ML estimates:

Calculations on the β-In₀.₅Al₁.₅O₃/β-In₀.₅Al₀.₅GaO₃ heterojunction, strained to β-Al₀.₇₅Ga₁.₂₅O₃ (2̄01) with an ML model of a dielectric-dependent hybrid + spin-orbit coupling (remark: this method failed a lab check) yield a barrier height for electrons going from β-Al₁.₅In₀.₅O₃ to β-Al₀.₅In₀.₅GaO₃ of -0.9 eV.